Estimates, from a fitted model

For each compound: ML-estimated Debye temperature [kelvins]; ML-estimated point of fusion [K]
Ni0.51Pt0.49: 319 1700
PtGdAs: 235 1800
Co2Ge0.03Si0.97: 512 1600
Ir7Er4As6: 264 2000
Ag3Mg2SbO6: 355 1500
Mn2.15Ir5Si0.2B1.8: 301 1800
K2LiSb: 204 960
RhMg7Y3: 298 1100
Bi2Co4O: 189 1100
Bi2RhLa: 189 1500
LuSn2O: 210 1300
Fe2Co3Si3O12: 626 1600
ScPrTe: 225 1800
Nb0.95Mo0.05: 274 2500
IrCa: 231 1600
Cu2EuPGe: 266 1300